- Mg2 O6 W1 Y1 (space group P1): ML-r2SCAN+U (remark: without LO-TO splitting) ω<sub>max</sub>(Γ) 778 cm^-1